A fitted model's guesses

ML-r²SCAN+U gives ZnIrF6 (R-3) a vibrational free energy (298 K) of 15 meV/atom.

ML-r²SCAN gives Ba3Sc4O9 (#148) a vibrational free energy (298 K) of 22 meV/atom.

ML-r²SCAN predicts that Sr2MnIn3S8 (#12) has a vibrational free energy (298 K) of -19 meV/atom.

ML-r²SCAN gives Au2VSb (#139) a vibrational free energy (298 K) of -59 meV/atom.

ML-r²SCAN gives RbZn2F5 (#5) a vibrational free energy (298 K) of -3 meV/atom.

ML-r²SCAN predicts that DyPS4 (#142) has a vibrational free energy (298 K) of 2 meV/atom.

ML-r²SCAN predicts that Ni3GeSe2S2 (C2) has a vibrational free energy (298 K) of -16 meV/atom.

ML-r²SCAN gives AgGeF6 (#2) a vibrational free energy (298 K) of 18 meV/atom.

ML-r²SCAN predicts that ZnSn3Ge14P34 (#122) has a vibrational free energy (298 K) of 8 meV/atom.

ML-r²SCAN predicts that LiEu2(SiN2)Cl3 (#227) has a vibrational free energy (298 K) of 4 meV/atom.

ML-r²SCAN predicts that SrInS(BS3) (Pccn) has a vibrational free energy (298 K) of -1 meV/atom.

ML-r²SCAN predicts that La14Mg19Cu7P29 (#55) has a vibrational free energy (298 K) of -7 meV/atom.

ML-r²SCAN+U gives Sr2MnNbO6 (P1) a vibrational free energy (298 K) of 27 meV/atom.

ML-r²SCAN+rVV10 gives CaAg2SnSCl6F2 (#13) a vibrational free energy (298 K) of -32 meV/atom.

ML-r²SCAN predicts that Ba3Y2W2O12 (#190) has a vibrational free energy (298 K) of 23 meV/atom.

ML-r²SCAN+rVV10 gives BaMnSc2S5 (#58) a vibrational free energy (298 K) of -8 meV/atom.

ML-r²SCAN+U gives CdCrF4 (#140) a vibrational free energy (298 K) of 5 meV/atom.

ML-r²SCAN predicts that LiBe2AlP2Se3 (#173) has a vibrational free energy (298 K) of 17 meV/atom.

ML-r²SCAN+U predicts that Na2CoSiO4 (sodium cobalt orthosilicate) (#33) has a vibrational free energy (298 K) of 43 meV/atom.

ML-r²SCAN+U predicts that Co4Y6O13 (#217) has a vibrational free energy (298 K) of 29 meV/atom.

ML-r²SCAN gives Ca2BiCuO6 (#14) a vibrational free energy (298 K) of 32 meV/atom.

ML-r²SCAN+rVV10 gives Rb4Li2Nb3Ag3Se12 (#2) a vibrational free energy (298 K) of -49 meV/atom.

ML-r²SCAN+rVV10 predicts that Ba5Sr10Zr6N18 (I213) has a vibrational free energy (298 K) of 5 meV/atom.

ML-r²SCAN+rVV10 gives BeSnAs2 (#122) a vibrational free energy (298 K) of 0 meV/atom.